ML-r2SCAN+U predicts that Cs2CaMgF6 (Fm-3m) has a formation energy from the elements of -3.63 eV/atom. ML-r2SCAN gives MgTi5Mn5Mo (Pmmn) a formation energy from the elements of -0.06 eV/atom. ML-r2SCAN predicts that Sc3MnIn2 (P4/mmm) has a formation energy from the elements of -0.38 eV/atom. ML-r2SCAN gives SrNb2O5 (I4/mmm) a formation energy from the elements of -2.95 eV/atom. ML-r2SCAN predicts that BaRhF5 (C2/c) has a formation energy from the elements of -2.79 eV/atom. ML-r2SCAN predicts that Co4AgIr4Ru (P-3m1) has a formation energy from the elements of 0.08 eV/atom. ML-r2SCAN gives K3Ba2P (R-3m) a formation energy from the elements of -0.41 eV/atom. ML-r2SCAN gives Co2MnAgC (C2/c) a formation energy from the elements of 0.11 eV/atom.